Estimates for ideal, clean interfaces

## Sb2Te(0001) deposited on NiSb(10-11)
ML-r2SCAN+rVV10 results
work of separation: 1.1 J/m²

## Pd5B2(100) deposited on La4Ti3O12(0001)
ML-r2SCAN+rVV10 results
remark: this method failed a lab check: work of separation
work of separation: 1.5 J/m²

## P63/mmc Zr(0001) on P63/mmc Sr(10-10)
ML-r2SCAN+rVV10 results
work of separation: 1.8 J/m²

## AlB2-type YSi2(11-20) deposited on ScPt3(110)
ML-r2SCAN+rVV10 results
work of separation: 3.8 J/m²

## Ni3Ge(111) deposited on MoSi2(101)
ML-r2SCAN+rVV10 results
work of separation: 3.9 J/m²

## Ge(110) deposited on ScAl3N4(010) [wurtzite (11-20)]
ML-r2SCAN+rVV10 results
work of separation: 1.6 J/m²

## PbS(111) deposited on AgYTe2(101)
ML-r2SCAN+rVV10 results
work of separation: 0.6 J/m²

## LaTe(100) deposited on hexagonal NbN(10-10)
ML-r2SCAN+rVV10 results
work of separation: 2 J/m²

## ScAl3(100) deposited on Pt(100)
ML-r2SCAN+rVV10 results
work of separation: 6.5 J/m²

## YbHg(111) deposited on Cu(110)
ML-r2SCAN+rVV10 results
work of separation: 2.4 J/m²

## HfGeO4(001) deposited on cubic C(111)
ML-r2SCAN+rVV10 results
work of separation: 3.1 J/m²

## NiGe(101) deposited on NbRu(111)
ML-r2SCAN+rVV10 results
work of separation: 4 J/m²

## PtTe2(0001) deposited on PbI2(0001) [4H polytype]
ML-r2SCAN+rVV10 results
remark: this method failed a lab check: work of separation
work of separation: 0.2 J/m²

## NbB(010) deposited on Nb5Si3(110)
ML-r2SCAN+rVV10 results
work of separation: 4.3 J/m²

## Sn(100)/TiB(210) (FeB type) interface
ML-r2SCAN+rVV10 results
remark: this method has passed no lab check, and failed one on pairs that react
work of separation: 2.4 J/m²

## Ti2AlN(0001) deposited on NiAs(10-10)
ML-r2SCAN+rVV10 results
work of separation: 3.7 J/m²